According to ML-r2SCAN meta-GGA, Sr2RuTcO6 (I4/m) has a maximum ρλ over the transport axes of 52 ×10⁻¹⁶ Ω m².
At the ML-r2SCAN meta-GGA level, Sr2Pt4ZnSn3 (P-4m2) shows a maximum ρλ over the transport axes of 29.2 ×10⁻¹⁶ Ω m².
According to ML-r2SCAN meta-GGA, Lu2Hf3Mn5Ru10 (P2) has a maximum ρλ over the transport axes of 27.6 ×10⁻¹⁶ Ω m².
At the ML-r²SCAN+rVV10 level, Sc10SnSbSe8 (I4/m) shows a maximum ρλ over the transport axes of 18.2 ×10⁻¹⁶ Ω m².
According to ML-r²SCAN+rVV10, YMo4N5 (Pmma) has a maximum ρλ over the transport axes of 109 ×10⁻¹⁶ Ω m².
At the ML-r2SCAN meta-GGA level, Ni5ZnAl6 (Cmmm) shows a maximum ρλ over the transport axes of 12.2 ×10⁻¹⁶ Ω m².
At the ML-r2SCAN meta-GGA level, Ta4MgZn2 (R-3m) shows a maximum ρλ over the transport axes of 27.8 ×10⁻¹⁶ Ω m².
According to ML-r2SCAN meta-GGA, Pt2InSb2 (C2/m) has a maximum ρλ over the transport axes of 25.3 ×10⁻¹⁶ Ω m².
According to ML-r2SCAN meta-GGA, Ca2Cu16Al (R3m) has a maximum ρλ over the transport axes of 14.3 ×10⁻¹⁶ Ω m².
According to ML-r²SCAN+rVV10, K2CuCrSe4 (Fddd) has a maximum ρλ over the transport axes of 266 ×10⁻¹⁶ Ω m².
At the ML-r2SCAN meta-GGA level, Sm2GeSb (Cmcm) shows a maximum ρλ over the transport axes of 65 ×10⁻¹⁶ Ω m².
According to ML-r2SCAN meta-GGA, La3Ag33Ir2Os6 (I41/amd) has a maximum ρλ over the transport axes of 37.5 ×10⁻¹⁶ Ω m².
At the ML-r2SCAN meta-GGA level, BaAgSc2Ir (P4/mmm) shows a maximum ρλ over the transport axes of 25.5 ×10⁻¹⁶ Ω m².
At the ML-r2SCAN meta-GGA level, BaFeAl3 (Pnma) shows a maximum ρλ over the transport axes of 73 ×10⁻¹⁶ Ω m².
At the ML-r2SCAN meta-GGA level, V3Co2N3 (Pmmm) shows a maximum ρλ over the transport axes of 27.7 ×10⁻¹⁶ Ω m².
At the ML-r2SCAN meta-GGA level, LuTi4Zn7Au2 (P-62m) shows a maximum ρλ over the transport axes of 49.7 ×10⁻¹⁶ Ω m².
According to ML-r2SCAN meta-GGA, Sc2ZrRh2 (Immm) has a maximum ρλ over the transport axes of 21.4 ×10⁻¹⁶ Ω m².
According to ML-r2SCAN meta-GGA, Y5AgGa2 (I4/mcm) has a maximum ρλ over the transport axes of 42.8 ×10⁻¹⁶ Ω m².
According to ML-r2SCAN meta-GGA, HoNAg2 (Imm2) has a maximum ρλ over the transport axes of 60 ×10⁻¹⁶ Ω m².
According to ML-r2SCAN meta-GGA, Sr3Ca4Bi8Pt18 (F222) has a maximum ρλ over the transport axes of 52 ×10⁻¹⁶ Ω m².
At the ML-r2SCAN meta-GGA level, La2Pd4ZnGa3 (P-1) shows a maximum ρλ over the transport axes of 25.1 ×10⁻¹⁶ Ω m².
At the ML-r2SCAN meta-GGA level, Ta3V12Fe3Co14Ni2 (Pc) shows a maximum ρλ over the transport axes of 30.4 ×10⁻¹⁶ Ω m².
According to ML-r2SCAN meta-GGA, Ag3Sn (Cmcm) has a maximum ρλ over the transport axes of 16.6 ×10⁻¹⁶ Ω m².
At the ML-r2SCAN meta-GGA level, SrPd2As (Pnma) shows a maximum ρλ over the transport axes of 56 ×10⁻¹⁶ Ω m².
According to ML-r2SCAN meta-GGA, LaMnAs2 (P4/nmm) has a maximum ρλ over the transport axes of 283 ×10⁻¹⁶ Ω m².
According to ML-r2SCAN meta-GGA, Hf3Zr3Sb5 (C2/m) has a maximum ρλ over the transport axes of 31.0 ×10⁻¹⁶ Ω m².
At the ML-r2SCAN meta-GGA level, RhAg2Cu5 (I4/mmm) shows a maximum ρλ over the transport axes of 15.9 ×10⁻¹⁶ Ω m².
At the ML-r2SCAN meta-GGA level, Hf3VIn8 (R3m) shows a maximum ρλ over the transport axes of 36.7 ×10⁻¹⁶ Ω m².
According to ML-r²SCAN+rVV10, Y5BaSe4 (I4/m) has a maximum ρλ over the transport axes of 29.2 ×10⁻¹⁶ Ω m².
At the ML-r2SCAN meta-GGA level, LaV3Co6BIr6 (Cm) shows a maximum ρλ over the transport axes of 34.7 ×10⁻¹⁶ Ω m².
According to ML-r2SCAN meta-GGA, Sr12Hf2ScNi2Rh (C2/c) has a maximum ρλ over the transport axes of 70 ×10⁻¹⁶ Ω m².
At the ML-r2SCAN meta-GGA level, Ca2Ni4Zn3 (Cmce) shows a maximum ρλ over the transport axes of 25.2 ×10⁻¹⁶ Ω m².